Machine-learning estimates, not calculations

Compound; Method; Remark; Work of separation [J/m²]
Pnnm NiSb2(010) on P4/mbm Mo3B2(110); surrogate r2SCAN+rVV10; -; 2.9
silicon(110) with a zirconium monotelluride (10-10) overlayer; surrogate r2SCAN+rVV10; this method failed a lab check: work of separation; 0.9
molybdenum monocarbide (10-10) with an erbium arsenide (100) overlayer; surrogate r2SCAN+rVV10; -; 2.3
SrMg2N2(0001) with a titanium hydride (112) overlayer; surrogate r2SCAN+rVV10; this method failed a lab check: work of separation; 2
tantalum iridium telluride (001) with a chromium aluminum carbide (10-10) overlayer; surrogate r2SCAN+rVV10; -; 0.8
Ta2AlC(0001) with an osmium(10-11) overlayer; surrogate r2SCAN+rVV10; -; 6.9
Im-3m K(100) on R-3 La4Ti3O12(10-14); surrogate r2SCAN+rVV10; this method failed a lab check: work of separation; 0.7
vanadium pentoxide (001) with a Ta4AlC3(0001) overlayer; surrogate r2SCAN+rVV10; this method failed a lab check: work of separation; 3.2
P41212 TeO2(100) on P-3m1 La2O3(01-11); surrogate r2SCAN+rVV10; -; 0.8
tetragonal zirconia(100) with an Y3GaO6(110) overlayer; surrogate r2SCAN+rVV10; -; 2.1
Fm-3m TaC(100) on P63/mmc Ti2GaN(10-11); surrogate r2SCAN+rVV10; -; 2.2
zirconium dodecaboride (111) with a Sc3InN(111) overlayer; surrogate r2SCAN+rVV10; -; 5.9
Pnma PdSi(101) on P-3m1 CaZn2As2(0001); surrogate r2SCAN+rVV10; this method failed a lab check: work of separation; 1.4
I41/amd WB(112) on P4/nmm SnO(001); surrogate r2SCAN+rVV10; this method failed a lab check: work of separation; 1.2
TbZn(110) with a niobium digermanide (10-10) overlayer; surrogate r2SCAN+rVV10; -; 2.9
antimony(0001) with a NbPd3(001) overlayer; surrogate r2SCAN+rVV10; -; 1.8
I4/mmm Gd2BiO2(001) on Pm-3m LuMg(111); surrogate r2SCAN+rVV10; -; 2.6
SrMg2Sb2(0001) with an Y5Ge3(10-10) overlayer; surrogate r2SCAN+rVV10; this method failed a lab check: work of separation; 1.6
hexagonal zinc sulfide (10-10) with a cesium zirconium chloride (111) overlayer; surrogate r2SCAN+rVV10; -; 0.4
SrPd5(10-10) with an iron palladium (101) overlayer; surrogate r2SCAN+rVV10; -; 3.3
indium nitride (10-10) with a bismuth oxytelluride (112) overlayer; surrogate r2SCAN+rVV10; -; 1.5
rubidium hexachloroplatinate (111) with a lanthanum dihydride (111) overlayer; surrogate r2SCAN+rVV10; this method failed a lab check: work of separation; 2.1
Rh(111) on ZrO2(001) (baddeleyite structure); surrogate r2SCAN+rVV10; this method failed a lab check: a work of adhesion's change between two substrates; 1.6
thorium silicate (110) with a zinc oxide (10-10) overlayer; surrogate r2SCAN+rVV10; -; 1.2